Within ML-DFT-r2SCAN, the (011̄2) surface of Zr₅Bi in R32 is found to have a γ_surf of 1.43 J/m².
The (100) surface of C₁₂N₂I₂F₈ in P2₁/c was studied in ML-r2SCAN+D4, where its γ_surf equals 0.10 J/m².
The (101̄) surface of Ge₂P₂S₆ in P2₁/c was studied in ML-DFT-r2SCAN, where its γ_surf equals 0.11 J/m².
Within ML-DFT-r2SCAN, the (011) surface of BaIrSi₂ in C222₁ is found to have a γ_surf of 0.97 J/m².